ML-r2SCAN meta-GGA predicts that monoclinic Fe₅Si (C2/m) has a plasma frequency of 5.07 eV. an ML model of a dielectric-dependent hybrid+SOC predicts that a SrTiO₃/LaₓBi₁₋ₓInO₃ (x = 0.5) heterostructure, pseudomorphic on SrTiO₃(001) (remark: this method failed a lab check) has an electron barrier from the first layer into the second of 1.09 eV. ML-r2SCAN+rVV10 with HSE06 band edges predicts that P6₃/mmc ScAl₃C₃ (0001) with a F4̄3m GaP (110) overlayer has a valence offset (film less substrate) of -0.96 eV. ML-r2SCAN meta-GGA gives amorphous Nb50Hf33Sr17 oxide (remark: a learned potential made the glass) a static dielectric constant of 18.7. ML-r2SCAN with HSE06 band edges gives the MoNi₃/AlSb (110) interface (remark: this method failed a lab check) an electron barrier of 0.89 eV. ML-r2SCAN with HSE06 band edges gives Al vacancy in ScAlO3 (P63cm) (remark: further charges may be stable) a transition level above valence band (+1/0) of 1.05 eV. ML-r2SCAN+rVV10 with HSE06 band edges predicts that P2/c YTaO4(001) on R-3c Al2O3(11-23), fit 2 has a valence offset (film less substrate) of -0.39 eV. ML-r2SCAN+rVV10 gives monoclinic C₁₄H₁₂SbSn₂O₆ (P2₁/c) a predicted band gap of 2.37 eV. ML-HSE06 hybrid DFT predicts that monoclinic Zr₂N₂Te(001) surface (P2₁/m) (from the bulk band edges) has an ionization energy of 5.83 eV. ML-r2SCAN meta-GGA gives orthorhombic KCr₂Te₄(011) surface (Pmmn) a surface energy of 0.29 J/m2. ML-r2SCAN meta-GGA predicts that orthorhombic BaSrGa₂Se₅ (Pmmm) has a bulk modulus of 35.8 GPa. ML-r2SCAN on a learned potential's paths predicts that migration of the boron interstitial in oP10-chromium tetraboride (path: the easiest) has a migration barrier of 0.89 eV. ML-r2SCAN meta-GGA predicts that tetragonal ZnFePb₄O₆ (I4̄m2) has a formation energy of -1.25 eV/atom. ML-r2SCAN meta-GGA predicts that a neutral monovacancy in cubic hafnium metal (Hf) (P4₁32) (Hf-rich) has a formation energy of 2.59 eV. ML-r2SCAN+rVV10 predicts that amorphous Hf71Au15B14 oxynitride with 28% N (remark: a learned potential made the glass) has a density of 9.15 g/cm³. ML-r2SCAN with HSE06's shift predicts that amorphous Sb19Ge13Ag6Se62 (remark: a learned potential made the glass; this method failed a lab check) has a predicted Tauc gap of 1.47 eV. ML-r2SCAN meta-GGA gives monoclinic Ga₂GeO₄(OH)₂ (C2/c) a bulk modulus of 119 GPa. ML-r2SCAN meta-GGA gives tetragonal Mg₂RhH₅(101) surface (P4/nmm) an ionization energy of 3.61 eV. ML-r2SCAN+rVV10 with HSE06 band edges predicts that monolayer BiOCl on Ni(100) (remark: this method failed a lab check) has an electron barrier of -0.33 eV. ML-r2SCAN+rVV10 with HSE06 band edges predicts that Im-3m Fe(100) on C2/m MnPS3(001) (remark: this method failed a lab check) has an electron barrier of 1.29 eV. ML-HSE06 hybrid DFT gives Al3Si12Ni9Sn2Ge4 (F-43m) a predicted band gap of 0.00 eV. ML-r2SCAN meta-GGA predicts that Nb and Ge on each other's sites in Nb2GeC (P63/mmc) (charge: 0) has an energy to exchange two nearby atoms of 5.07 eV. an ML model of a dielectric-dependent hybrid+SOC gives BaGeO3/LaSc0.25Ga0.75O3 on KTaO3(001) (remark: this method failed a lab check) an electron barrier from the first layer into the second of 3.95 eV. ML-r2SCAN meta-GGA predicts that Al and Mn on each other's sites in Mn4Al3 (P6/mmm) (charge: 0) has an energy to exchange two nearby atoms of 0.52 eV.